Machine-learning estimates, not calculations

Within ML-predicted r2SCAN+rVV10, CsCl-type NdHg (110) on hexagonal Ta2GaC (0001) is found to have a work of separation per unit area of 3 J m-2.
a Pd (111)/GeO2 (101) (rutile structure) stack was studied in ML-predicted r2SCAN+rVV10 (remark: this method failed a lab check: a work of adhesion's change between two substrates), where its interface separation energy equals 1.29 J m-2.
Cu3Au(111) on ZrC(110) (rock salt structure) was studied in ML-predicted r2SCAN+rVV10 (remark: this method has passed no lab check, and failed one on pairs that react), where its interface separation energy equals 3.52 J m-2.
Within ML-predicted r2SCAN+rVV10, C15 LuIr2 (100) on cubic SrO (100) (remark: this method failed a lab check: work of separation) is found to have a work of separation per unit area of 1.87 J m-2.
Within ML-predicted r2SCAN+rVV10, γ′-Cu3Al (001) on hexagonal CdS (10-10) (remark: this method failed a lab check: work of separation) is found to have a work of separation per unit area of 1.09 J m-2.
Within ML-predicted r2SCAN+rVV10, L12 VRh3 (110) on MoSi2-type TaNi2 (110) is found to have a work of separation per unit area of 4.86 J m-2.
cubic HoTl (100) on hexagonal Ru (10-10) was studied in ML-predicted r2SCAN+rVV10, where its work of separation per unit area equals 4.15 J m-2.
Within ML-predicted r2SCAN+rVV10, cubic HfRu (100) on cubic YIr2 (111) is found to have a work of separation per unit area of 4.13 J m-2.
Within ML-predicted r2SCAN+rVV10, tetragonal SrCu2O2 (100) on 4H SiC (11-20) is found to have a work of separation per unit area of 2.53 J m-2.
cubic ZrRh3 (100) on hexagonal Co (0001) was studied in ML-predicted r2SCAN+rVV10, where its work of separation per unit area equals 4.25 J m-2.
I4/mmm TiAl3(112) on Pnma Ir2Si(001) was studied in ML-predicted r2SCAN+rVV10, where its work of separation per unit area equals 4.31 J m-2.
Within ML-predicted r2SCAN+rVV10, Fm-3m Xe(110) on R-3m RbLuO2(0001) is found to have a work of separation per unit area of 0.16 J m-2.
Within ML-predicted r2SCAN+rVV10, a Na (110)/BaSO4 (100) (baryte type) stack (remark: this method failed a lab check: a work of adhesion's change between two substrates) is found to have an interface separation energy of 0.69 J m-2.
tetragonal BaTe3 (100) on cubic BP (110) was studied in ML-predicted r2SCAN+rVV10, where its work of separation per unit area equals 0.82 J m-2.
cubic FeRh (100) on tetragonal SnO2 (101) was studied in ML-predicted r2SCAN+rVV10 (remark: this method failed a lab check: work of separation), where its work of separation per unit area equals 3.52 J m-2.
Within ML-predicted r2SCAN+rVV10, an Au (001)/SiC (11−20) (4H structure) stack (remark: this method failed its lab check) is found to have an interface separation energy of 2.33 J m-2.